All results below come from a machine-learned surrogate that estimates what the named method would give; none is a calculation or measurement. Some random noise has been added.

We consider an interstitial Cr atom and substitutional Be on the Si site in adjacent positions in the SiGe (F-43m) lattice, for which the ML-HSE06 pair dissociation energy (energy needed to split the neutral pair into isolated neutral defects) is about 2.1 eV.
Within the ML-HSE06 approximation, the defect binding energy (pair and separate parts all uncharged, positive means bound) for F at an interstitial site directly beside F substituting for Ge in Ge takes the value about 1.7 eV.
With exchange and correlation described by ML-HSE06, the neutral complex binding energy for SiGe (F-43m) with the P-on-Ge substitution sitting right next to Br on the Ge sublattice is 0.29 eV.
For the association energy (energy released on pairing, with all species neutral) for a substitutional Na atom with a single Ba atom replacing Ge as its nearest neighbour in Ge, the ML-HSE06 value is about 2.7 eV.
[ML-HSE06] The complex binding energy (sum of the two neutral formation energies minus that of the neutral pair) for the Zr-on-Si substitution paired with substitutional P on the Si site at nearest-neighbour distance in Si is 1.3 eV.
